Machine-learning estimates, not calculations

## body-centered cubic W(110) with a hexagonal ZrB<sub>2</sub>(10-11) overlayer
ML-estimated r²SCAN+rVV10 results
work of separation: 4.76 J/m²

## 413 MAX phase AlTi<sub>4</sub>N<sub>3</sub>(0001) with a face-centered cubic Au(110) overlayer
ML-estimated r²SCAN+rVV10 results
work of separation: 4.21 J/m²